Approximate values: calculated results with some random noise added.

The impurity segregation energy from the bulk that approximate r2SCAN (VASP, relaxed, spin orbit: False) assigns to the Sb dopant occupying Si site 1 in layer 5 of an amorphous Ti₀.₅₀(Si,Ge)0.50 contact to Si₀.₅Ge₀.₅ (3 Ge and 1 Si nearest neighbors, sample 16) is about -0.75 eV.
Density functional theory with approximate r2SCAN meta-GGA puts the unrelaxed interfacial separation energy per unit area for a Zr₃Sr/HfO₂ stack (remark: a learned potential made the glass) at about 2.95 J/m2.
Within approximate HSE06 hybrid DFT, the migration barrier for 3D diffusion for vacancy-assisted diffusion of substitutional C on O sites in Y₃Al₅O₁₂ (yttrium aluminum garnet) (#230, garnet, neutral) comes to about 3.49 eV.
Question: For interstitial H (Hᵢ) diffusion in Si₃N₄ (silicon nitride) (#176, β-phase, -1 charge state), what is the upper bound on the 3D migration barrier in approximate r2SCAN meta-GGA? Answer: 1.80 eV.
The (1-/0) level relative to the valence band maximum obtained with approximate PBE0 for the V_Zn-Mg_Zn associate in ZnO (zinc(II) oxide) is 1.29 eV.
Note on vacancy-assisted diffusion of substitutional vanadium on Al sites in Al (aluminum): dopant–vacancy binding energy (positive for a bound pair) with approximate r2SCAN meta-GGA is 0.11 eV.
The approximate r2SCAN meta-GGA result for the bulk-to-interface segregation energy ΔE_seg (GaAs bulk reference) of P substituting for As at the Al₀.₂₅Ga₀.₇₅As/GaAs(001) heterointerface (areal density 1.56 × 10¹⁴ cm⁻²) is about 0.0 eV.
With approximate HSE06 hybrid DFT, the complex binding energy (positive = bound) for neutral pair from neutral constituents for C on As's site next to a vacancy of B in cubic BAs (F-43m) is 1.37 eV.
For vacancy-assisted diffusion of substitutional W on Rh sites in Rh (rhodium metal), the Ea for diffusion at the approximate r2SCAN meta-GGA level of theory is about 4.32 eV.
For a system consisting of interstitial F (Fᵢ) diffusion in GeO₂ (germania) (#136, rutile, -1 charge state), the approximate r2SCAN meta-GGA upper bound on the 3D migration barrier is 1.38 eV.
Entry for Pnma Ca2GeO4(010) on F-43m ZnS(110): approximate r2SCAN+rVV10 with HSE06 band edges electron barrier from ZnS into Ca₂GeO₄ = 0.2 eV.
The approximate r2SCAN meta-GGA value of the Ea for diffusion for vacancy-assisted diffusion of substitutional Pt on Rh sites in Rh (rhodium metal) is 3.2 eV.
If approximate HSE06 hybrid DFT is used for the P_Si-F_O associate in alpha-quartz silicon dioxide (remark: the host may rearrange around F_O(0)), the resulting complex binding energy (positive = bound) for neutral pair from neutral constituents is 4.80 eV.
In the case of the F interstitial at the interface between the Si layer and the underlying Si₀.₇₅Ge₀.₂₅(001) (areal density 1.66 × 10¹⁴ cm⁻²) (remark: the alloy is an ordered stand-in), the segregation energy relative to bulk silicon from approximate HSE06 hybrid DFT is -0.07 eV.
Next is interstitial P (Pᵢ) diffusion in HfO₂ (hafnia) (#29, polar orthorhombic, +5 charge state), where approximate r2SCAN meta-GGA puts the upper bound on the 3D migration barrier at about 3.45 eV.
The predicted complex binding energy (positive = bound) for neutral pair from neutral constituents for the S_O-Nb_Hf associate in monoclinic hafnia (remark: a level of Nb_Hf–S_O may be missing), using approximate HSE06 hybrid DFT, is about 0.2 eV.
